Estimates for ideal, clean interfaces

[surrogate r²SCAN+rVV10] Pm-3m ScPt(110) on P6422 TaSi2(10-11): work of separation = 3.2 J/m²
[surrogate r²SCAN+rVV10] I4/mcm Pt3Ge(101) on Cmcm Pd3Te2(010): work of separation = 2.2 J/m²
[surrogate r²SCAN+rVV10] sodium(110) bonded to dimolybdenum nitride (100) (anti-anatase structure) (remark: this method has passed no lab check, and failed one on pairs that react): work of separation = 1.1 J/m²
[surrogate r²SCAN+rVV10] lanthanum(001) bonded to tungsten monoboride (110) (α-MoB structure) (remark: this method has passed no lab check, and failed one on pairs that react): work of separation = 2.9 J/m²
[surrogate r²SCAN+rVV10] niobium(100) grown on praseodymium oxysulfide (01-11) (remark: this method failed a lab check: work of separation): work of separation = 1.7 J/m²
[surrogate r²SCAN+rVV10] P4/mmm CuAu(101) on I-42m Cu2CdGeTe4(110) (remark: this method failed a lab check: work of separation): work of separation = 1.1 J/m²
[surrogate r²SCAN+rVV10] Gd2BiO2(101) grown on LaZn(110): work of separation = 1.8 J/m²
[surrogate r²SCAN+rVV10] platinum(111) grown on LaRh(111): work of separation = 3.7 J/m²
[surrogate r²SCAN+rVV10] V2GaC(0001) grown on body-centered cubic tungsten(110): work of separation = 6.1 J/m²
[surrogate r²SCAN+rVV10] LaPt2(111) grown on HoTl(111): work of separation = 3 J/m²
[surrogate r²SCAN+rVV10] FeNi(100) grown on platinum digermanide (101): work of separation = 2.8 J/m²
[surrogate r²SCAN+rVV10] Ti2GaN(0001) grown on hexagonal silicon nitride (10-10) (remark: this method failed a lab check: work of separation): work of separation = 4.2 J/m²
[surrogate r²SCAN+rVV10] yttrium scandate (110) grown on rhombohedral gallium oxide (01-12): work of separation = 2 J/m²
[surrogate r²SCAN+rVV10] titanium aluminide (101) bonded to lanthanum phosphate (010) (monazite structure) (remark: this method failed a lab check: a work of adhesion's change between two substrates): work of separation = 1 J/m²
[surrogate r²SCAN+rVV10] silicon(110) grown on copper gallium sulfide (101): work of separation = 1.6 J/m²
[surrogate r²SCAN+rVV10] HfRu(100) grown on Cu2SnTe3(010): work of separation = 2.7 J/m²
[surrogate r²SCAN+rVV10] nickel disilicide (111) grown on bismuth(0001): work of separation = 0.6 J/m²
[surrogate r²SCAN+rVV10] Fm-3m Pb(100) on I4/mcm CuAl2(110): work of separation = 1.3 J/m²
[surrogate r²SCAN+rVV10] rubidium fluoride (100) grown on La2TiO5(100): work of separation = 0.8 J/m²
[surrogate r²SCAN+rVV10] cubic lanthanum(111) grown on LaMg(110): work of separation = 1.7 J/m²
[surrogate r²SCAN+rVV10] P4/nmm SrHBr(001) on P4/nmm AgLaOS(001): work of separation = 0.5 J/m²
[surrogate r²SCAN+rVV10] AgLaOS(102) grown on cubic germanium telluride (100): work of separation = 1 J/m²
[surrogate r²SCAN+rVV10] Pm-3m PrCd(111) on P4mm BaTiO3(100) (remark: this method failed a lab check: work of separation): work of separation = 2.3 J/m²
[surrogate r²SCAN+rVV10] strontium tungstate (001) grown on thallium bromide (110): work of separation = 0.4 J/m²